Machine-learning estimates:

[ML-r2SCAN, quasi-harmonic to first order] yttrium rhodium phosphide Y2Rh6P [Fm-3m]: mean linear thermal expansion at 300 K by r2SCAN = 9.2 10⁻⁶/K
[ML-r2SCAN+rVV10] amorphous Ti46Zr40Bi14 oxide (remark: a learned potential made the glass): density = 5.41 g/cm³
[ML-DFT-HSE06] SnRb3CsGe3I12 [Cc]: predicted band gap = 1.66 eV
[ML-r2SCAN+rVV10 with HSE06 band edges] monoclinic Zn2V2O7 (021)/cubic Si (110), lattice match 2: valence offset (film less substrate) = -2.56 eV
[ML-DFT-r2SCAN] Na4CuAgSb2 [P-4m2]: shear modulus = 18.5 GPa
[ML-DFT-r2SCAN] BaSr2Zn [I4/mmm]: phonon-limited resistivity at 300 K = 51 μΩ cm
[ML-r2SCAN with HSE06 band edges] InGaP2 (110) covered by ScB2 (remark: this method failed a lab check): electron barrier = 0.78 eV
[ML-DFT-r2SCAN] Ti3Fe4Al [P4/mmm]: predicted band gap = 0.00 eV
[ML-r2SCAN+D4] ZrCuAgIn [F-43m], (111) surface: work function = 4.53 eV
[ML-r2SCAN+rVV10] NbZrSrScO6 [F-43m], (210) slab: work function = 2.67 eV
[ML-r2SCAN+rVV10] bcc Na (110)/trigonal CaZn2P2 (0001) stack (remark: this method failed a lab check): work of separation = 0.79 J/m²
[ML-DFT-HSE06] Ca10Te2Se5S3 [P2_12_12_1], Se vacancy (V_{Se}) (remark: further charges may be stable): transition level above valence band (+1/0) = 2.09 eV